EuSnO (Cmcm) by ML-TASK -> predicted band gap 0.00 eV
TaCrPb2Cl2F6 (P-1) by ML-r²SCAN+U+rVV10 -> predicted band gap 1.37 eV
BaTa2Ir9 (P4/mmm) by ML-r2SCAN -> predicted band gap 0.00 eV
ZnCrGa2As6O22 (P6_322) by ML-r2SCAN -> predicted band gap 0.77 eV
Sc3Pd2N (Cmmm) by ML-r2SCAN -> predicted band gap 0.00 eV
Y4N2Te3 (Pnna) by ML-r²SCAN+rVV10 -> predicted band gap 1.52 eV
LiSi2P3 (Cc) by ML-r2SCAN -> predicted band gap 1.13 eV
Li2In2AgSbH2Cl12 (P-1) by ML-r²SCAN+rVV10 -> predicted band gap 2.79 eV